Estimated by a model fitted to DFT

NbB(010) [Cmcm]/HoMg(100) [Pm-3m] junction
functional: ML-estimated r²SCAN+rVV10
work of separation (WoS): 3.16 J/m2

TaNi2(110) [I4/mmm]/Ti3AlC2(0001) [P6_3/mmc] junction
functional: ML-estimated r²SCAN+rVV10
work of separation (WoS): 4.6 J/m2

Pnma TiB(001) on I222 Ag2BaSnS4(001)
functional: ML-estimated r²SCAN+rVV10
remark: this method failed a lab check: work of separation
work of separation (WoS): 2.57 J/m2

LiH(100) [Fm-3m]/Si3Ge(210) [P-4m2] [diamond structure (310)] junction
functional: ML-estimated r²SCAN+rVV10
work of separation (WoS): 0.84 J/m2

I-42d AgGaTe2(110) on I4/mmm Ba2PbO4(110)
functional: ML-estimated r²SCAN+rVV10
work of separation (WoS): 0.82 J/m2

ZrS3(001) [P2_1/m]/ZrO2(100) [P4_2/nmc] junction
functional: ML-estimated r²SCAN+rVV10
work of separation (WoS): 0.58 J/m2

P63/mcm Zr5Si3(10-10) on Pnma LaCrO3(001)
functional: ML-estimated r²SCAN+rVV10
remark: this method failed a lab check: work of separation
work of separation (WoS): 3.34 J/m2

Pm(0001) [P6_3/mmc]/SrCaSi(001) [Pnma] junction
functional: ML-estimated r²SCAN+rVV10
remark: this method failed a lab check: work of separation
work of separation (WoS): 1.43 J/m2

Pm-3m Sc3InN(100) on F-43m ScAuSn(100)
functional: ML-estimated r²SCAN+rVV10
remark: this method failed a lab check: work of separation
work of separation (WoS): 2.38 J/m2

P-3m1 SrMg2As2(10-11) on I41/a BaMoO4(101)
functional: ML-estimated r²SCAN+rVV10
work of separation (WoS): 0.6 J/m2

Fm-3m ScS(100) on Cmcm YSi(010)
functional: ML-estimated r²SCAN+rVV10
work of separation (WoS): 1.47 J/m2

IrGe4(0001) [P3_121]/Ti2AlC(0001) [P6_3/mmc] junction
functional: ML-estimated r²SCAN+rVV10
work of separation (WoS): 4.28 J/m2